Surrogate-model predictions

At the ML-predicted r2SCAN+rVV10 level, ScPd3 (100) (Pm-3m) deposited on CdTe (100) (F-43m) (remark: this method failed a lab check: work of separation) shows a separation work of 1.9 J m-2.
At the ML-predicted r2SCAN+rVV10 level, LuVO4 (100) (I41/amd) deposited on La2O2S (0001) (P-3m1) shows a separation work of 0.92 J m-2.
According to ML-predicted r2SCAN+rVV10, Pa (101) (I4/mmm) deposited on NaBr (100) (Fm-3m) (remark: this method failed a lab check: work of separation) has a separation work of 0.66 J m-2.
According to ML-predicted r2SCAN+rVV10, ZnSnAs2 (110) (I-42d) deposited on KInTe2 (110) (I4/mcm) has a separation work of 0.91 J m-2.
At the ML-predicted r2SCAN+rVV10 level, Pm-3m AuZn(110) on Pmmn TaNi3(010) shows a separation work of 3.58 J m-2.
At the ML-predicted r2SCAN+rVV10 level, Sc2C (0001) (P-3m1) deposited on Na (100) (Im-3m) shows a separation work of 1.05 J m-2.
At the ML-predicted r2SCAN+rVV10 level, Si (110) (Fd-3m) deposited on PrAlO3 (01-12) (R-3c) shows a separation work of 1.62 J m-2.
According to ML-predicted r2SCAN+rVV10, MgO (100) (Fm-3m) deposited on SiSe2 (110) (Ibam) has a separation work of 0.24 J m-2.
According to ML-predicted r2SCAN+rVV10, P6/mmm HfB2(0001) on P6/mmm ThNi2(10-11) has a separation work of 4.95 J m-2.
According to ML-predicted r2SCAN+rVV10, TiH2 (101) (I4/mmm) deposited on ScB2 (0001) (P6/mmm) has a separation work of 5.45 J m-2.
According to ML-predicted r2SCAN+rVV10, NiAs (10-10) (P63/mmc) deposited on InN (11-20) (P63mc) (remark: this method failed a lab check: work of separation) has a separation work of 1.5 J m-2.
At the ML-predicted r2SCAN+rVV10 level, Pnnm Pd2B(101) on P-6m2 MoC(11-20) shows a separation work of 4.15 J m-2.
According to ML-predicted r2SCAN+rVV10, Ti6O (0001) (P-31c) deposited on MgMoN2 (0001) (P63/mmc) (remark: this method failed a lab check: work of separation) has a separation work of 2.26 J m-2.
According to ML-predicted r2SCAN+rVV10, MoS2 (0001) (P63/mmc) deposited on SnWO4 (010) (Pnna) has a separation work of 0.2 J m-2.
At the ML-predicted r2SCAN+rVV10 level, NbPd3 (001) (I4/mmm) deposited on AgLaOS (001) (P4/nmm) (remark: this method failed a lab check: work of separation) shows a separation work of 2.59 J m-2.
At the ML-predicted r2SCAN+rVV10 level, I4/mcm CuAl2(211) on F-43m ScNiBi(110) (remark: this method failed a lab check: work of separation) shows a separation work of 2.04 J m-2.
At the ML-predicted r2SCAN+rVV10 level, Pm-3m YPt3(100) on Cmcm CaAg(111) shows a separation work of 3.27 J m-2.
At the ML-predicted r2SCAN+rVV10 level, BaNbO3 (100) (Pm-3m) deposited on NdOCl (001) (P4/nmm) (remark: this method failed a lab check: work of separation) shows a separation work of 0.96 J m-2.
According to ML-predicted r2SCAN+rVV10, Ta2Ni (110) (I4/mcm) deposited on Bi2Te2S (0001) (R-3m) (remark: this method failed a lab check: work of separation) has a separation work of 2.07 J m-2.
According to ML-predicted r2SCAN+rVV10, BaZnOS (110) (Cmcm) deposited on KAuO2 (001) (Pmmm) has a separation work of 0.49 J m-2.
At the ML-predicted r2SCAN+rVV10 level, OsSb2 (010) (Pnnm) deposited on BaSb2O6 (11-20) (P-31m) shows a separation work of 1.15 J m-2.
According to ML-predicted r2SCAN+rVV10, La (0001) (P63/mmc) deposited on Ca3SiO (110) (Pnma) (remark: this method failed a lab check: work of separation) has a separation work of 1.37 J m-2.
At the ML-predicted r2SCAN+rVV10 level, Ti5Se4 (100) (I4/m) deposited on RuB2 (110) (Pmmn) shows a separation work of 1.87 J m-2.
According to ML-predicted r2SCAN+rVV10, TaNi2 (110) (I4/mmm) deposited on Nb3B4 (001) (Immm) has a separation work of 4.5 J m-2.
According to ML-predicted r2SCAN+rVV10, P-6m2 TaN(10-10) on P42/mnm ZnF2(110) (remark: this method failed a lab check: work of separation) has a separation work of 0.96 J m-2.
At the ML-predicted r2SCAN+rVV10 level, TiB (101) (Pnma) deposited on PtIn2 (111) (Fm-3m) shows a separation work of 2.93 J m-2.
According to ML-predicted r2SCAN+rVV10, As (0001) (R-3m) deposited on Cu3Al (100) (Pmmn) has a separation work of 1.14 J m-2.
At the ML-predicted r2SCAN+rVV10 level, Zr5Te4 (110) (I4/m) deposited on Pt (110) (Fm-3m) shows a separation work of 3.01 J m-2.
At the ML-predicted r2SCAN+rVV10 level, the Ce (111)–rock salt-type TaN (001) interface (remark: this method has passed no lab check, and failed one on pairs that react) shows an ideal work of separation (W_sep) of 2.66 J m-2.
At the ML-predicted r2SCAN+rVV10 level, BaNb4O6 (001) (P4/mmm) deposited on KN3 (001) (I4/mcm) (remark: this method failed a lab check: work of separation) shows a separation work of 0.86 J m-2.
According to ML-predicted r2SCAN+rVV10, Zr3AlN (001) (Cmcm) deposited on Ru2B3 (10-11) (P63/mmc) has a separation work of 4.3 J m-2.
At the ML-predicted r2SCAN+rVV10 level, PdCoO2 (01-15) (R-3m) deposited on TiIr3 (111) (Pm-3m) shows a separation work of 3.07 J m-2.